# Machine-learning estimates for materials that may not exist

compound & method & remark & Young's modulus [GPa] \\
\hline
a-Si$_{0.78}$Ge$_{0.16}$Sn$_{0.06}$O$_{2}$ & ML-r2SCAN+rVV10 & a learned potential made the glass & 63 \\